Q: What does ML-r2SCAN+U shifted to the HSE06 gap give for CaSSiO$_{5}$ (P$\bar{1}$)?
A: The theoretical maximum power conversion efficiency of a 0.5 μm thick solar cell from direct absorption is 0.0 %.

Q: What does ML-r2SCAN+rVV10 shifted to the HSE06 gap give for C$_{10}$H$_{18}$BF$_{3}$NO$_{3}$PS (P$\bar{1}$)?
A: The theoretical maximum power conversion efficiency of a 0.5 μm thick solar cell from direct absorption is 0.0 %.